Estimated by a model fitted to DFT

We ran estimated r2SCAN+rVV10 on the ScSe(100)/TaN(11-20) [P-62m] interface and found that its work of separation is 2.35 J/m².
We ran estimated r2SCAN+rVV10 on P-31c Ti3O(0001) on P63/mmc Mo2GaC(0001) and found that its work of separation is 5.73 J/m².
We ran estimated r2SCAN+rVV10 on I41md NbAs(001) on I4/m Nb5Te4(110) and found that its work of separation is 2.43 J/m².
When the BeO(0001)B/GaF3(01-12) interface is calculated with estimated r2SCAN+rVV10, the work of separation is 0.69 J/m².
When the CoSi(110)/tetragonal ZrO2(100) interface is calculated with estimated r2SCAN+rVV10 (remark: this method failed a lab check: work of separation), the work of separation is 1.36 J/m².
We ran estimated r2SCAN+rVV10 on the SrPd5(10-10)/PdSi(101) interface and found that its work of separation is 3.55 J/m².
When the Nb5Te4(110)/CrSb(0001) interface is calculated with estimated r2SCAN+rVV10, the work of separation is 1.14 J/m².
We ran estimated r2SCAN+rVV10 on P63/mmc ZrNi3(10-10) on Cmcm Ca3VN3(001) (remark: this method failed a lab check: work of separation) and found that its work of separation is 2.45 J/m².
We ran estimated r2SCAN+rVV10 on I41md TaAs(001) on Fm-3m Co2MnGa(110) and found that its work of separation is 4.72 J/m².
We ran estimated r2SCAN+rVV10 on Cu(111) on RuO2(101) (rutile structure) (remark: this method has passed no lab check, and failed one on pairs that react) and found that its work of separation is 1.95 J/m².
When the cubic ZrO2(110)/GaPO4(10-10) interface is calculated with estimated r2SCAN+rVV10, the work of separation is 0.89 J/m².
We ran estimated r2SCAN+rVV10 on the YB2(10-10)/MgAu(110) interface and found that its work of separation is 3.06 J/m².
We ran estimated r2SCAN+rVV10 on Pbcn Mo2C(101) on Fm-3m NaBr(110) (remark: this method failed a lab check: work of separation) and found that its work of separation is 0.85 J/m².
When the PtSi(101)/V2C(010) interface is calculated with estimated r2SCAN+rVV10, the work of separation is 3.81 J/m².
When Fm-3m LaH2(111) on P-3m1 BaMg2As2(0001) is calculated with estimated r2SCAN+rVV10 (remark: this method failed a lab check: work of separation), the work of separation is 0.99 J/m².
When the SnTe(110)/CuGaSe2(110) interface is calculated with estimated r2SCAN+rVV10, the work of separation is 0.38 J/m².
We ran estimated r2SCAN+rVV10 on Pnma Pt3Ge2(001) on R-3m KPrS2(0001) (remark: this method failed a lab check: work of separation) and found that its work of separation is 0.53 J/m².
When the Ti5Si3(10-10)/KZnF3(100) interface is calculated with estimated r2SCAN+rVV10 (remark: this method failed a lab check: work of separation), the work of separation is 2.44 J/m².
We ran estimated r2SCAN+rVV10 on Fm-3m Cu(111) on Pm-3m YPt3(111) and found that its work of separation is 3.25 J/m².
We ran estimated r2SCAN+rVV10 on I4/mmm Pt2Si(112) on I4/mmm NbGa3(101) and found that its work of separation is 2.93 J/m².
When P4/mmm TiAl(110) on I4/mmm Ba2SnO4(001) is calculated with estimated r2SCAN+rVV10 (remark: this method failed a lab check: work of separation), the work of separation is 1.56 J/m².
When the tetragonal BaTiO3(100)/NaHoS2(10-14) interface is calculated with estimated r2SCAN+rVV10, the work of separation is 1.73 J/m².
We ran estimated r2SCAN+rVV10 on the Mo2B(211)/Na(100) interface and found that its work of separation is 1.32 J/m².
When the TiAl3(101)/Pt3Si(11-1) interface is calculated with estimated r2SCAN+rVV10, the work of separation is 4.05 J/m².
We ran estimated r2SCAN+rVV10 on the Cr2O3(10-11)/Ca3PN(100) interface and found that its work of separation is 2.28 J/m².
When the Ga(001)/Si(110) interface is calculated with estimated r2SCAN+rVV10 (remark: this method failed a lab check: work of separation), the work of separation is 1.78 J/m².
We ran estimated r2SCAN+rVV10 on Au(001)/BaSO4(100) (baryte type) (remark: this method failed a lab check: a work of adhesion's change between two substrates) and found that its work of separation is 0.43 J/m².
We ran estimated r2SCAN+rVV10 on the NdZn(100)/La2SiO5(100) interface (remark: this method failed a lab check: work of separation) and found that its work of separation is 1.33 J/m².
We ran estimated r2SCAN+rVV10 on the LaCu2(0001)/Ir3Si4(100) interface and found that its work of separation is 3.17 J/m².
When R-3c LaCuO3(11-20) on R-3 BiI3(01-12) is calculated with estimated r2SCAN+rVV10 (remark: this method failed a lab check: work of separation), the work of separation is 0.4 J/m².
When the GaAs(100)/KSnAs(10-10) interface is calculated with estimated r2SCAN+rVV10, the work of separation is 0.65 J/m².
When the LaH2(110)/Co2Al9(101) interface is calculated with estimated r2SCAN+rVV10, the work of separation is 1.82 J/m².